Crystal  Symmetry  Case  Functional  VBM depth below vacuum [eV]
PCoSe3  P21/c  (011) surface, from the bulk band edges  ML-HSE06  6.12